ML estimates for possibly hypothetical materials (not simulated directly):

crystal & functional & remark & density (d) [g/cm³] \\
\hline
Sr$_{0.58}$Mg$_{0.18}$Si$_{0.14}$Y$_{0.1}$O$_{1.19}$ glass & ML-r²SCAN+rVV10 & a learned potential made the glass & 4.17 \\